Estimated by a model fitted to DFT

| Crystal | Method | Remark | Interfacial work of separation [J m-2] |
|---|---|---|---|
| P4/mbm Ta3B2(111) on I4/mmm Pt2Si(112) | ML-r2SCAN+rVV10 | - | 4.01 |
| I4/mmm ZrH2(101) on P63mc BeO(10-10) | ML-r2SCAN+rVV10 | this method failed a lab check: work of separation | 0.89 |
| CoO(100) on top of Mg3Nb6O11(10-10) | ML-r2SCAN+rVV10 | - | 1.25 |
| Ti6O(0001) on top of ThRh3(111) | ML-r2SCAN+rVV10 | - | 5.04 |
| InTe(111) on top of IrO2(100) | ML-r2SCAN+rVV10 | - | 1.91 |
| Os(0001) coating on Al-ended Ti2AlN(0001) | ML-r2SCAN+rVV10 | this method has passed no lab check, and failed one on pairs that react | 4.17 |
| Mo2N(001) on top of HoTe(100) | ML-r2SCAN+rVV10 | - | 2.34 |
| Mo2N(001) on top of Cs(110) | ML-r2SCAN+rVV10 | - | 0.77 |
| Zn(10-10) on top of Nb3B4(001) | ML-r2SCAN+rVV10 | - | 3.34 |
| ZrAl3(101) on top of TaN(10-10) [P-62m] | ML-r2SCAN+rVV10 | - | 3.58 |
| Cmcm NiB(010) on P-3m1 Sc2C(10-10) | ML-r2SCAN+rVV10 | - | 2.32 |
| F-43m ErAuSn(110) on Fm-3m K2S(111) | ML-r2SCAN+rVV10 | - | 0.59 |
| I4/mmm Rb2HgO2(001) on Pm-3m CsPbBr3(100) | ML-r2SCAN+rVV10 | - | 0.35 |
| Pt(111) coating on ZrSi2(001) | ML-r2SCAN+rVV10 | this method has passed no lab check, and failed one on pairs that react | 4.59 |
| In(101) on top of TaAs2(20-1) | ML-r2SCAN+rVV10 | - | 1.44 |
| Cu2CdSnTe4(001) on top of RuAs2(101) | ML-r2SCAN+rVV10 | - | 1.28 |
| Fd-3m LaRu2(111) on P4/nmm PaAs2(001) | ML-r2SCAN+rVV10 | - | 2.02 |
| ThN(111) on top of DyH2(111) | ML-r2SCAN+rVV10 | - | 2.43 |
| Pt(111) coating on VC(001) | ML-r2SCAN+rVV10 | this method has passed no lab check, and failed one on pairs that react | 3.09 |
| Hf(0001) coating on YTaO4(010) | ML-r2SCAN+rVV10 | this method failed a lab check: a work of adhesion's change between two substrates | 1.75 |
| Al(110) on top of Pt2B(10-10) | ML-r2SCAN+rVV10 | - | 3.11 |
| VB(001) on top of BaTe2(101) | ML-r2SCAN+rVV10 | this method failed a lab check: work of separation | 1.95 |
| PdAs2(111) on top of Ge4As2Te7(0001) | ML-r2SCAN+rVV10 | this method failed a lab check: work of separation | 0.9 |
| Ti2AlC(0001) on top of Hf2Si(101) | ML-r2SCAN+rVV10 | - | 3.81 |